amorphous gallium-germanium-tellurium-sulfur (6 at.% Ga, 6 at.% Ge, 40 at.% Te and 48 at.% S); an ML model of a learned potential; density: 4.2 g/cm³